ML estimates for possibly hypothetical materials (not calculations)

Q: What does ML-r²SCAN give for orthorhombic Ni<sub>3</sub>Li in Imm2?
A: The electron-phonon resistivity at 300 K is 6.2 μΩ cm.